Output of a DFT surrogate for real and hypothetical materials (not first-principles results):

When amorphous Nb0.23Ti0.14Sb0.05Te0.58 is calculated with ML-r2SCAN+rVV10 (remark: a learned potential made the glass), the density is 5.7 g/cm³.

When amorphous Fe83Al17 oxynitride with 36% N is calculated with ML-r2SCAN+rVV10 (remark: a learned potential made the glass), the density is 4.9 g/cm³.

We ran ML-r2SCAN+rVV10 on amorphous SiTaOxNy (Si:Ta = 89:11, O:N = 48:52) (remark: a learned potential made the glass) and found that its density is 3.6 g/cm³.

When amorphous Co0.7Sc0.22Mo0.08 is calculated with ML-r2SCAN (remark: a learned potential made the glass), the density is 7.2 g/cm³.

We ran ML-r2SCAN+rVV10 on amorphous Sn57Al28Sb15 oxide (remark: a learned potential made the glass) and found that its density is 5.8 g/cm³.

We ran ML-r2SCAN on amorphous Zr0.49Ta0.32Nb0.11N0.08 (remark: a learned potential made the glass) and found that its density is 9.5 g/cm³.

When a-Ge$_{22}$Te$_{49}$Se$_{29}$ is calculated with ML-r2SCAN+rVV10 (remark: a learned potential made the glass), the density is 5.0 g/cm³.

When amorphous Si95B5 oxynitride with 45% N is calculated with ML-r2SCAN+rVV10 (remark: a learned potential made the glass), the density is 2.6 g/cm³.

When amorphous W0.34Ni0.13B0.18P0.35 is calculated with ML-r2SCAN (remark: a learned potential made the glass), the density is 10.4 g/cm³.

When amorphous Hf0.49Si0.42Ti0.09O2 is calculated with ML-r2SCAN+rVV10 (remark: a learned potential made the glass), the density is 5.7 g/cm³.

We ran ML-r2SCAN on amorphous Fe0.87Y0.13 (remark: a learned potential made the glass) and found that its density is 6.9 g/cm³.

When amorphous P0.04Te0.49Se0.47 is calculated with ML-r2SCAN+rVV10 (remark: a learned potential made the glass), the density is 5.0 g/cm³.